Q: What does ML-r²SCAN+rVV10 give for LaHoGeCl2 in P3m1, #156?
A: The effective mass of holes is 1.6 m0.

Q: What does ML-r²SCAN+rVV10 give for Ag2BeSiTe3Se in Cm, #8 (T = 300 K)?
A: The lattice contribution to thermal conductivity in the isotopically pure limit is 1.1 W/mK.

Task: estimate the ML-r²SCAN+U result for RbMnCrF6 in P312, #149.
Answer: ΔE_f -3.1 eV atom⁻¹

Q: What does ML-r²SCAN, quasi-harmonic to first order give for Mg7Si6PoF42 in R-3, #148?
A: The α_V/3 at 300 K (r2SCAN) is 20 ppm/°C.

Q: What does ML-r2SCAN give for Ga in dilute solid solution in Ag?
A: The ΔH_sol (elemental solute reference) is 0.0 eV.

Task: estimate the ML-r²SCAN+rVV10 result for bilayer MgCl2 (remark: this method failed a lab check).
Answer: reversible work of separation per unit interface area 0.17 J/m2

Task: estimate the ML model of a dielectric-dependent hybrid+SOC result for the junction between β-In0.5Ga1.5O3 and β-Al1.5In0.5O3 on a (010) β-In0.25Ga1.75O3 substrate (remark: this method failed a lab check).
Answer: electron barrier from the first layer into the second layer 1.3 eV

Q: What does ML-r2SCAN give for a NbPd3 contact to SiGe(110)?
A: The specific interface energy γ_i is 0.1 J/m2.